Estimates for ideal, clean interfaces

- A15 Nb3Au(100) on a M'-type GdTaO4(001) substrate: ML-r2SCAN+rVV10 (remark: this method failed a lab check: work of separation) interfacial work of separation 2.5 J/m2